Estimates for ideal, clean interfaces

## B2 TiRe(100)/cubic antiperovskite Ca3PN(100) interface
ML-r²SCAN+rVV10 results
remark: this method failed a lab check: work of separation
interface separation energy: 2.4 J/m^2

## Mo(110) deposited on Li2O(110)
ML-r²SCAN+rVV10 results
remark: this method failed a lab check: a work of adhesion's change between two substrates
work of interfacial separation per unit area: 1.6 J/m^2